Predictions of a model fitted to DFT for possibly hypothetical materials (not calculations)

Crystal & Space group & Method & Electron band mass [mₑ] \\
\hline
InSr$_8$B$_7$I$_4$N$_{12}$ & P2$_1$ & ML-r2SCAN+rVV10 & 0.48 \\